Within ML-r2SCAN+rVV10 with HSE06 band edges, the Zr-terminated orthorhombic perovskite-structured SrZrO3 (101)/Al (001) interface is found to have an n-type Schottky barrier of 1.3 eV.

the Sr-terminated orthorhombic perovskite-structured SrHfO3 (010)/RuAl (110) interface was studied in ML-r2SCAN+rVV10 with HSE06 band edges, where its n-type Schottky barrier equals 2.4 eV.

the B-type pentoxide-structured Ta2O5 (100)/Sn (100) interface was studied in ML-r2SCAN+rVV10 with HSE06 band edges, where its n-type Schottky barrier equals 0.5 eV.

Zn(0001) on HfO2(111) (baddeleyite structure) was studied in ML-r2SCAN+rVV10 with HSE06 band edges, where its n-type Schottky barrier equals 1.5 eV.

Within ML-r2SCAN+rVV10 with HSE06 band edges, Pd(001) on TiO2-ended SrTiO3(001) (cubic perovskite structure) is found to have an n-type Schottky barrier of 0.8 eV.

Within ML-r2SCAN+rVV10 with HSE06 band edges, the SiO2 (0001) (quartz type)/V (110) interface is found to have an n-type Schottky barrier of 2.2 eV.

Within ML-r2SCAN+rVV10 with HSE06 band edges, Ti(0001) on Ca-ended CaTiO3(010) (orthorhombic perovskite structure) is found to have an n-type Schottky barrier of 0.2 eV.

Within ML-r2SCAN+rVV10 with HSE06 band edges, the Ca-terminated orthorhombic perovskite-structured CaZrO3 (010)/RuAl (110) interface is found to have an n-type Schottky barrier of 1.9 eV.

the orthorhombic perovskite-structured SrSnO3 (001)/Ir (111) interface was studied in ML-r2SCAN+rVV10 with HSE06 band edges, where its n-type Schottky barrier equals 0.7 eV.

Bi(0001) on Al2SiO5(001) (andalusite structure) was studied in ML-r2SCAN+rVV10 with HSE06 band edges, where its n-type Schottky barrier equals 3.5 eV.

Within ML-r2SCAN+rVV10 with HSE06 band edges, the rock salt-structured BaO (001)/TiN (001) interface is found to have an n-type Schottky barrier of 0.3 eV.

the scheelite-structured SrMoO4 (001)/Re (0001) interface was studied in ML-r2SCAN+rVV10 with HSE06 band edges, where its n-type Schottky barrier equals 1.0 eV.

Within ML-r2SCAN+rVV10 with HSE06 band edges, the X1 oxyorthosilicate-structured La2SiO5 (−101)/Bi (0001) interface is found to have an n-type Schottky barrier of 3.3 eV.

Within ML-r2SCAN+rVV10 with HSE06 band edges, the SiO2 (100) (rutile type)/TiAl (101) interface is found to have an n-type Schottky barrier of 2.7 eV.

Within ML-r2SCAN+rVV10 with HSE06 band edges, the fluorite-structured SrF2 (111)/Mo (110) interface is found to have an n-type Schottky barrier of 2.9 eV.

the SnO2-terminated cubic perovskite-structured BaSnO3 (001)/Sb (0001) interface was studied in ML-r2SCAN+rVV10 with HSE06 band edges, where its n-type Schottky barrier equals 0.1 eV.